Rough figures, taken from calculations and perturbed at random.

The approximate HSE06 + SOC value of the barrier height for electrons going from In0.1875Ga0.8125As0.4375Sb0.5625 to In0.3125Al0.5625Ga0.125Sb for the junction between In0.1875Ga0.8125As0.4375Sb0.5625 and In0.3125Al0.5625Ga0.125Sb, strained to GaSb (001) is about 0.93 eV.
Evaluating the binding energy for B_C′ + O_C′ ⇌ (B_C–O_C)′′ (energy released on pairing) for the B–O complex (B_C–O_C) in cubic diamond (carbon) with approximate HSE06 hybrid DFT gives about 0.2 eV.
At the approximate HSE06 + SOC level, the segregation energy ΔE_seg vs. bulk for B substituting for Si in plane 3 (site 2, 4 Si neighbors) at the a-Ni0.50Si0.50/Si interface, sample 1 is -0.6 eV.
System: Ge on (001)-oriented Si0.25Ge0.75 with S occupying Ge or Si lattice sites at the interface (2D concentration of 1.59×10¹⁴ atoms per cm²) (remark: the alloy is an ordered stand-in); functional: approximate r2SCAN meta-GGA; ΔE_seg (bulk Ge → interface): -0.23 eV.
